Estimates from a network trained on simulations for real and hypothetical materials:

ML-HSE06 with spin–orbit coupling gives the Sn0.125Ge0.875/In0.5Al0.1875Ga0.3125P interface, strained to Ge (110) (remark: this method failed a lab check) a hole barrier from Ge0.875Sn0.125 into In0.5Al0.1875Ga0.3125P of 1.4 eV. ML-HSE06 with spin–orbit coupling predicts that Al0.4375Ga0.5625Sb/AlSb on InP(110) (remark: this method failed a lab check) has a hole barrier from Al0.4375Ga0.5625Sb into AlSb of 0.3 eV.